{"formula": "amorphous Ge0.2Sb0.25Te0.55", "xc": "ML-r²SCAN+rVV10", "remark": "a learned potential made the glass", "density [g/cm3]": 5.74}
{"formula": "amorphous Ca67Ti20Cu13", "xc": "ML-r2SCAN", "remark": "a learned potential made the glass", "density [g/cm3]": 2.21}
{"formula": "amorphous Sn0.1In0.06Si0.26Te0.58", "xc": "ML-r²SCAN+rVV10", "remark": "a learned potential made the glass", "density [g/cm3]": 4.87}
{"formula": "amorphous Ti0.84Al0.16", "xc": "ML-r2SCAN", "remark": "a learned potential made the glass", "density [g/cm3]": 4.33}
{"formula": "amorphous Ag0.05Si0.8S0.15", "xc": "ML-r²SCAN+rVV10", "remark": "a learned potential made the glass", "density [g/cm3]": 3.35}
{"formula": "amorphous Sb17Mo15Se68", "xc": "ML-r²SCAN+rVV10", "remark": "a learned potential made the glass", "density [g/cm3]": 5.01}
{"formula": "amorphous Ge36Te26Se38", "xc": "ML-r²SCAN+rVV10", "remark": "a learned potential made the glass", "density [g/cm3]": 4.78}
{"formula": "amorphous Hf60Sr40 oxide", "xc": "ML-r²SCAN+rVV10", "remark": "a learned potential made the glass", "density [g/cm3]": 7.28}
{"formula": "amorphous Mg0.67Ga0.21B0.12O1.16", "xc": "ML-r²SCAN+rVV10", "remark": "a learned potential made the glass", "density [g/cm3]": 3.46}
{"formula": "amorphous Mo0.32Ag0.26Te0.42", "xc": "ML-r²SCAN+rVV10", "remark": "a learned potential made the glass", "density [g/cm3]": 7.59}
{"formula": "Nb0.67Al0.19Te0.14Ox glass", "xc": "ML-r²SCAN+rVV10", "remark": "a learned potential made the glass", "density [g/cm3]": 4.31}
{"formula": "amorphous Ge48Ga7Se45", "xc": "ML-r²SCAN+rVV10", "remark": "a learned potential made the glass", "density [g/cm3]": 4.87}
{"formula": "amorphous La0.51Al0.49O1.5", "xc": "ML-r²SCAN+rVV10", "remark": "a learned potential made the glass", "density [g/cm3]": 4.99}
{"formula": "amorphous Ge43Ga29B21S7", "xc": "ML-r²SCAN+rVV10", "remark": "a learned potential made the glass", "density [g/cm3]": 5.00}
{"formula": "amorphous In50Sn37Ga13 oxide", "xc": "ML-r²SCAN+rVV10", "remark": "a learned potential made the glass", "density [g/cm3]": 6.61}
{"formula": "amorphous Zn0.62Mg0.25Al0.13O1.06", "xc": "ML-r²SCAN+rVV10", "remark": "a learned potential made the glass", "density [g/cm3]": 4.51}
{"formula": "amorphous Ti0.62Al0.24P0.14", "xc": "ML-r2SCAN", "remark": "a learned potential made the glass", "density [g/cm3]": 4.16}
{"formula": "amorphous Si0.7Li0.23Al0.07O1.62", "xc": "ML-r²SCAN+rVV10", "remark": "a learned potential made the glass", "density [g/cm3]": 2.30}
{"formula": "amorphous Sb20As11Ga5Se64", "xc": "ML-r²SCAN+rVV10", "remark": "a learned potential made the glass", "density [g/cm3]": 4.88}
{"formula": "amorphous hafnium lanthanum oxynitride (La/(Hf+La) = 0.05, N/(N+O) = 0.47)", "xc": "ML-r²SCAN+rVV10", "remark": "a learned potential made the glass", "density [g/cm3]": 9.87}
{"formula": "amorphous Hf0.45Te0.36Se0.19", "xc": "ML-r²SCAN+rVV10", "remark": "a learned potential made the glass", "density [g/cm3]": 9.13}
{"formula": "amorphous Fe0.61Zr0.2Si0.19", "xc": "ML-r2SCAN", "remark": "a learned potential made the glass", "density [g/cm3]": 6.81}
{"formula": "amorphous As0.54Sb0.2Se0.26", "xc": "ML-r²SCAN+rVV10", "remark": "a learned potential made the glass", "density [g/cm3]": 5.07}
{"formula": "amorphous silicon germanium yttrium oxynitride (Ge/(Si+Ge+Y) = 0.21, Y/(Si+Ge+Y) = 0.2, N/(N+O) = 0.19)", "xc": "ML-r²SCAN+rVV10", "remark": "a learned potential made the glass", "density [g/cm3]": 3.48}
{"formula": "amorphous Al0.94Sr0.06O1.47", "xc": "ML-r²SCAN+rVV10", "remark": "a learned potential made the glass", "density [g/cm3]": 3.25}
{"formula": "amorphous Hf0.41La0.39Zr0.2O1.8", "xc": "ML-r²SCAN+rVV10", "remark": "a learned potential made the glass", "density [g/cm3]": 7.32}
{"formula": "amorphous Hf57Lu37Si6 oxynitride with 47% N", "xc": "ML-r²SCAN+rVV10", "remark": "a learned potential made the glass", "density [g/cm3]": 9.54}
{"formula": "amorphous zirconium hafnium oxynitride (Hf/(Zr+Hf) = 0.45, N/(N+O) = 0.22)", "xc": "ML-r²SCAN+rVV10", "remark": "a learned potential made the glass", "density [g/cm3]": 7.47}
{"formula": "amorphous aluminum silicon boron oxynitride (Si/(Al+Si+B) = 0.22, B/(Al+Si+B) = 0.12, N/(N+O) = 0.6)", "xc": "ML-r²SCAN+rVV10", "remark": "a learned potential made the glass", "density [g/cm3]": 2.98}
{"formula": "amorphous Si48B35P17 oxide", "xc": "ML-r²SCAN+rVV10", "remark": "a learned potential made the glass", "density [g/cm3]": 2.16}
{"formula": "amorphous W0.52Mg0.33Zn0.15O2.04", "xc": "ML-r²SCAN+rVV10", "remark": "a learned potential made the glass", "density [g/cm3]": 5.55}
{"formula": "amorphous Ti41Si31Ta28 oxide", "xc": "ML-r²SCAN+rVV10", "remark": "a learned potential made the glass", "density [g/cm3]": 4.50}